Estimates for ideal, clean interfaces

We ran ML-predicted r2SCAN+rVV10 on orthorhombic PbBr2(001) grown on hexagonal MoTe2(0001) and found that its separation work is 0.25 J/m^2.

We ran ML-predicted r2SCAN+rVV10 on B2 ThTe(100) grown on tetragonal Zr5Te4(110) and found that its separation work is 2.18 J/m^2.